Estimates, from a fitted model

ML-estimated formation enthalpy [eV/atom]:
Co7Cr3 = 0.06
ClFeO4PrY = -3.0
Co4LaO15P3 = -2.2
AgCo = 0.25
CuO6Ru2 = -1.0
Fe2MoNi2Ti4Yb4 = -0.19
Ni3O4 = -1.1
FeHf = -0.29